- tetragonal Mg3Zn4Ge2Sb2Te3 (space group I4mm, no. 107): ML-HSE06 with spin-orbit coupling predicted band gap 0.2 eV
- monoclinic Cs2SnS3 (space group C2/m, no. 12): ML-HSE06 with spin-orbit coupling predicted band gap 3.5 eV
- monoclinic ordered AgGaSe0.5S1.5 (space group C2, no. 5): ML-hybrid DFT (HSE06) predicted band gap 2.1 eV
- SrHgTiTe4 (space group I-4): ML-DD-r2SCANH with spin-orbit coupling predicted band gap 1.4 eV
- cubic HgBe7Te8 (space group F-43m, no. 216): ML-DD-RSH-CAM with spin-orbit coupling predicted band gap 2.1 eV
- tetragonal Ac2Hf2O5Se2 (space group I4/mmm, no. 139): ML-hybrid DFT (HSE06) predicted band gap 3.1 eV
- hexagonal LaPdSn (space group P63/mmc, no. 194): ML-hybrid DFT (HSE06) predicted band gap 0.0 eV
- trigonal K2NaTaPbF10 (space group P-3m1, no. 164): ML-DD-r2SCANH with spin-orbit coupling predicted band gap 9.3 eV
- triclinic KSr5GdO7 (space group P1, no. 1): ML-hybrid DFT (HSE06) predicted band gap 4.8 eV
- AgTlP2O7 (space group C2): ML-hybrid DFT (HSE06) predicted band gap 2.2 eV
- K3AuSe13 (space group P2/c): ML-hybrid DFT (HSE06) predicted band gap 1.4 eV
- Sm5Au6Se2 (space group C2/m): ML-hybrid DFT (HSE06) (remark: 4f levels left out) predicted band gap 0.0 eV
- triclinic NaFe4ReO10 (space group P-1, no. 2): ML-hybrid DFT (HSE06) predicted band gap 2.7 eV
- Rb3Y2AlO6 (space group C2/m): ML-hybrid DFT (HSE06) predicted band gap 5.0 eV
- monoclinic MgCo7In16Br32 (space group C2/m, no. 12): ML-HSEsol predicted band gap 1.5 eV
- tetragonal Hg2GeTe4 (space group I-4, no. 82): ML-hybrid DFT (HSE06) predicted band gap 0.8 eV
- triclinic C12H12FNO3 (space group P-1, no. 2): ML-hybrid DFT (HSE06) predicted band gap 3.9 eV
- Fe3LaSn2(AsO4)6 (space group R3): ML-hybrid DFT (HSE06) predicted band gap 2.1 eV
- rhombohedral C5H9N9O2S (space group R3m, no. 160): ML-G0W0 with spin-orbit coupling predicted band gap 6.4 eV
- monoclinic NaBiGe2O6 (space group C2/c, no. 15): ML-GW (G0W0 from r2SCAN) predicted band gap 5.0 eV
- triclinic Sr3Mg4Zn2Mo2N10 (space group P-1, no. 2): ML-hybrid DFT (HSE06) predicted band gap 3.1 eV
- KCuTe (space group P63/mmc): ML-DD-r2SCANH with spin-orbit coupling predicted band gap 1.8 eV
- C22H24Cl2I2O4 (space group P-1): ML-hybrid DFT (HSE06) predicted band gap 4.2 eV
- Mg4ZnS5 (space group P-1): ML-hybrid DFT (HSE06) predicted band gap 3.9 eV